These calculated values have been blurred a little, so none is exact

crystal & symmetry & case & method & remark & result \\
\hline
Al2O3 & R-3c & Na migration by the interstitial mechanism, corundum, charge +1 & approximate r2SCAN & - & long-range migration barrier (within the (0 0 1) plane) 2.7 eV \\
monoclinic HfO2 & - & nearest-neighbor pair of a H_i interstitial and a nitrogen atom occupying an oxygen site & approximate HSE06 & the host may rearrange around N_O–H_i(+5); N_O–H_i(+5) may not be converged & binding energy for N_O(+4) + H_i(+1) → N_O–H_i(+5) -0.57 eV \\